These calculated values have been blurred a little, so none is exact

approximate HSE06 gives a vacant N site directly beside Ti substituting for Si in beta-Si3N4 in P63/m a transition level for 0/-1 relative to the VBM of 2.63 eV.